# Estimates from a network trained on simulations for real and hypothetical materials (not calculations)

When orthorhombic Al$_2$SnO$_4$F$_2$ (Pnma) (calculated at 300 K) is calculated with ML-DFT (r2SCAN), the median free path (heat carriers) is 63 nm. When monoclinic Ca$_3$Mg$_3$Al$_4$Ag$_2$Rh$_4$ (P2/m) is calculated with ML-DFT (r2SCAN), the elastic constant (C33) is 120 GPa.